Predictions of a model fitted to DFT for known or invented materials

At the ML-r2SCAN+rVV10 level, Cs<sub>2</sub>P<sub>8</sub>Se<sub>6</sub>S<sub>7</sub> (space group Amm2) shows a bulk modulus of 13 GPa. At the ML-G0W0 with spin-orbit coupling level, Cs<sub>2</sub>RbBi<sub>2</sub>Cl<sub>9</sub> (space group P321) shows an estimated band gap of 4.5 eV.